Estimated by a model fitted to DFT

hexagonal La2O3 in P-3m1, C on La's site next to interstitial Cl | surrogate hybrid DFT (HSE06) | E_b (C_La′′′′′ + Clᵢ′ -> (C_La–Clᵢ)′′′′′′, energy cost of separating the pair) 0.55 eV
bromellite (BeO), Ti_Be-Zr_Be | surrogate hybrid DFT (HSE06) | E_b (neutral defects, energy cost of separating the pair) 1.54 eV
wurtzite ZnO in P63mc, Al on Zn's site next to interstitial Zn | estimated hybrid DFT (HSE06) | E_b (Al_Zn• + Znᵢ•• -> (Al_Zn–Znᵢ)•••, energy cost of separating the pair) -1.08 eV
InGaZnO₄ in P2/m, monoclinic, Ba_In-Mg_Zn, atomically ordered alloy | surrogate hybrid DFT (HSE06) | E_b (neutral defects, energy cost of separating the pair) 0.05 eV
Ge, B_Ge-Cᵢ | surrogate hybrid DFT (HSE06) (remark: shallow levels aren't counted) | (1-/0) charge transition level above the VBM 0.52 eV
diamond cubic Si in Fd-3m, As on Si's site next to interstitial Cu | ML-estimated hybrid DFT (HSE06) | E_b (Fermi energy at the conduction band edge, energy cost of separating the pair) 0.43 eV
beta-Ga₂O₃, Ba_Ga-S_O | ML-hybrid DFT (HSE06) (remark: shallow levels aren't counted) | (1-/1+) charge transition level above the VBM 2.24 eV
low quartz (SiO₂), Sb_Si-Zn_Si | surrogate hybrid DFT (HSE06) | E_b (Sb_Si′ + Zn_Si′′ -> (Sb_Si–Zn_Si)′′′, energy cost of separating the pair) -1.17 eV
monoclinic HfO₂ in P2₁/c, monoclinic, Ba_Hf-Beᵢ | ML-estimated hybrid DFT (HSE06) | E_b (Ba_Hf′′ + Beᵢ× -> (Ba_Hf–Beᵢ)′′, energy cost of separating the pair) 0.5 eV
C in Fd3̄m, cubic, P_C-Clᵢ | ML-hybrid DFT (HSE06) (remark: shallow levels aren't counted) | (1+/2+) charge transition level above the VBM 1.68 eV
zinc-blende AlAs in F-43m, Sr on Al's site next to interstitial Al | ML-predicted hybrid DFT (HSE06) | E_b (neutral defects, energy cost of separating the pair) 2.34 eV
4H-SiC in P63mc, Be on Si's site next to Sn on C's site | estimated hybrid DFT (HSE06) (remark: shallow levels aren't counted) | (2+/3+) charge transition level above the VBM 0.1 eV
zinc-blende GaAs in F-43m, Fe on Ga's site next to interstitial Li | estimated hybrid DFT (HSE06) | E_b (neutral defects, energy cost of separating the pair) 1.34 eV
sapphire (Al₂O₃), Coᵢ-Liᵢ | surrogate hybrid DFT (HSE06) | E_b (neutral defects, energy cost of separating the pair) 2 eV
AlN, Se_N-Si_N | surrogate hybrid DFT (HSE06) | E_b (Se_N• + Si_N•• -> (Se_N–Si_N)•••, energy cost of separating the pair) -0.31 eV
GaP, As_Ga-Mnᵢ | ML-estimated hybrid DFT (HSE06) | E_b (As_Ga× + Mnᵢ× -> (As_Ga–Mnᵢ)×, energy cost of separating the pair) 0.67 eV
HfZrO4 in Pc, Re on Zr's site next to W on Zr's site, an ordered alloy | ML-predicted hybrid DFT (HSE06) | E_b (Fermi level at the host's own trapped hole's level, energy cost of separating the pair) -0.42 eV
monoclinic ZrO₂ in P2₁/c, monoclinic, F_O-Nᵢ | surrogate hybrid DFT (HSE06) | E_b (F_O× + Nᵢ′′ -> (F_O–Nᵢ)′′, energy cost of separating the pair) 0.97 eV
ceria (CeO2) in Fm-3m, Ti on Ce's site next to interstitial Cu | ML-estimated hybrid DFT (HSE06) (remark: shallow levels aren't counted) | (1+/2+) charge transition level above the VBM 1.86 eV
Ti in P63/mmc, Mn migration by the vacancy mechanism, hcp, on Ti's site, paired with a vacancy of Ti | ML-estimated DFT (r2SCAN) | migration barrier 0.7 eV
β-Si3N4 in P63/m, Nb on Si's site next to P on Si's site | ML-hybrid DFT (HSE06) (remark: shallow levels aren't counted) | (2-/1-) charge transition level above the VBM 4.56 eV
hexagonal BN, Sc_B-W_B | estimated hybrid DFT (HSE06) | E_b (Fermi energy at the valence band edge, energy cost of separating the pair) 0.44 eV
fluorite CaF₂, Li_Ca-Hᵢ | estimated hybrid DFT (HSE06) (remark: shallow levels aren't counted) | (2-/0) charge transition level below the CBM 2.62 eV
Ni in Fm-3m, F migration by the vacancy mechanism, fcc, on Ni's site, paired with a vacancy of Ni | ML-estimated DFT (r2SCAN) | migration barrier 0.92 eV
rutile SnO₂, Ca_Sn-Zn_Sn | ML-hybrid DFT (HSE06) (remark: shallow levels aren't counted) | (0/1+) charge transition level above the VBM 0.35 eV
CuAu-I ordered InGaAs2 in P-4m2, Sr on Ga's site next to interstitial K, an ordered alloy | ML-predicted hybrid DFT (HSE06) | E_b (Fermi energy at the conduction band edge, energy cost of separating the pair) 0.42 eV
α-quartz GeO₂ in P3₁21, trigonal, Cu_Ge-Mg_Ge | surrogate hybrid DFT (HSE06) | E_b (Cu_Ge× + Mg_Ge× -> (Cu_Ge–Mg_Ge)×, energy cost of separating the pair) 2.02 eV
TiSi2 in Fddd, Pt migration by the vacancy mechanism, C54, on Si's site, paired with a vacancy of Si | estimated DFT (r2SCAN) | migration barrier 1.4 eV
2H-WSe₂, Hf_W-Hᵢ | ML-hybrid DFT (HSE06) (remark: shallow levels aren't counted) | (1-/0) charge transition level above the VBM 0.16 eV
GaN, As_Ga-Mn_Ga | estimated hybrid DFT (HSE06) (remark: shallow levels aren't counted) | (0/1+) charge transition level above the VBM 2.92 eV
ZnTe in F-43m, C migration by the interstitial mechanism, zinc-blende, charge 0 | ML-estimated DFT (r2SCAN) | migration barrier 0.62 eV
MgO, C_O-Beᵢ | estimated hybrid DFT (HSE06) (remark: shallow levels aren't counted) | (4+/6+) charge transition level above the VBM 0.94 eV